# Estimates from a network trained on simulations for real and hypothetical materials

Na2PtSe2 in Cmc2_1, no. 36, C substituting for Se, at the allowed chemical potentials that minimize its formation energy by ML-r2SCAN with HSE06 band edges (remark: further charges may be stable) => formation energy for E_F in the middle of the band gap 4.13 eV
Ca2AlNbO6 in P21212, Ca vacancy by ML-r2SCAN+rVV10 with HSE06 band edges (remark: further charges may be stable) => (+1/0) defect level above the top of the valence band 1.12 eV
Sr2NiO3 in P42/mmc, temperature: 300 by ML-r²SCAN => mean κ_lat at 300 K with no phonon–isotope scattering (r2SCAN phonon BTE) 8.5 W/(m K)
Mg12In6Al in P6_3mc, no. 186 by ML-r²SCAN => G 17.1 GPa